# Predictions of a model fitted to DFT for real and hypothetical materials (not first-principles results)

At the ML-r2SCAN level, AlGa$_{2}$VZn$_{3}$ (space group P4/mmm) shows a shear modulus of 61 GPa.